Estimates for ideal, clean interfaces

| crystal | theory | work of separation [J/m^2] |
|---|---|---|
| FePd(001)/PrPt₂(110) stack | surrogate r²SCAN+rVV10 | 3.6 |